Calculated results with some random noise added

An Al_Si substitution paired with gold on the silicon site in diamond cubic Si (Fd-3m) was studied in approximate HSE06, where its transition level for 0/-1 relative to the VBM equals 0.56 eV.
Within approximate HSE06, B substituting for Si and the Cl_C substitutional defect on neighbouring sites in 4H-SiC is found to have a +1/0 charge-state transition energy above the VBM of 2.87 eV.
Sr at a site normally held by Hf with a single Si atom replacing Hf as its nearest neighbour in monoclinic HfO2 was studied in approximate HSE06 (remark: the host may rearrange around Si_Hf–Sr_Hf(+1); a lower state of Si_Hf–Sr_Hf(+1) may be missing; the host may rearrange around Si_Hf–Sr_Hf(0)), where its E(+1/0) − E_VBM equals 0.44 eV.
Within approximate HSE06, a single Cl atom replacing O in the first coordination shell of Hf at a site normally held by Zr in monoclinic ZrO2 (P21/c) (remark: Cl_O–Hf_Zr(+3) has rearranged away from the named sites; the host may rearrange around Cl_O–Hf_Zr(+3)) is found to have a thermodynamic +3/+1 level above the valence band of 0.62 eV.